Estimated by a model fitted to DFT

At the ML-predicted r²SCAN+rVV10 level, ZnSe(110) on a RbCl(110) substrate shows a work of separation of 0.27 J/m².